Estimates for ideal, clean interfaces

Formula	Functional	Remark	Interfacial work of separation [J/m²]
Hf3AlN (001) (Cmcm) grown on NiSi2 (111) (Fm-3m)	ML-predicted r²SCAN+rVV10	-	2.88
Ti5Se4 (110) (I4/m) grown on CaCd2As2 (10-11) (P-3m1)	ML-predicted r²SCAN+rVV10	this method failed a lab check: work of separation	0.65
P63/mmc WS2(0001) on P63mc GaN(0001)B	ML-predicted r²SCAN+rVV10	-	0.46
Pm-3m Cu3Au(111) on Fm-3m Pt(111)	ML-predicted r²SCAN+rVV10	-	3.51
HfB2 (0001) (P6/mmm) grown on AuSn (0001) (P63/mmc)	ML-predicted r²SCAN+rVV10	-	3.38
Fm-3m NaF(100) on R3m RbIO3(11-20)	ML-predicted r²SCAN+rVV10	-	0.34
BP (111)B (F-43m) grown on Bi2O2Se (112) (I4/mmm)	ML-predicted r²SCAN+rVV10	-	1.6
Ti3O (0001) (P-31c) grown on PtTe (0001) (R-3m)	ML-predicted r²SCAN+rVV10	-	2.57
YbHg (111) (Pm-3m) grown on SnSb2Te4 (0001) (R-3m)	ML-predicted r²SCAN+rVV10	this method failed a lab check: work of separation	1.78
MnPt (001) (P4/mmm) grown on MnTe (10-10) (P63/mmc)	ML-predicted r²SCAN+rVV10	this method failed a lab check: work of separation	1.55
Ti2C (111) (Fd-3m) grown on SnS2 (0001) (P-3m1)	ML-predicted r²SCAN+rVV10	this method failed a lab check: work of separation	4.15
Pt3Si (10-1) (C2/m) grown on NbN (10-11) (P-6m2)	ML-predicted r²SCAN+rVV10	-	4.15
CaSe (100) (Fm-3m) grown on Si3N4 (10-10) (P63/m)	ML-predicted r²SCAN+rVV10	-	1.23
Ag(111) on MgTiO3(10−14) (ilmenite structure)	ML-predicted r²SCAN+rVV10	this method failed a lab check: a work of adhesion's change between two substrates	0.7
Ti3InN (100) (Pm-3m) grown on Sr2NI (0001) (R-3m)	ML-predicted r²SCAN+rVV10	this method failed a lab check: work of separation	0.31
Ta3B2 (111) (P4/mbm) grown on PtTe2 (0001) (P-3m1)	ML-predicted r²SCAN+rVV10	-	2.13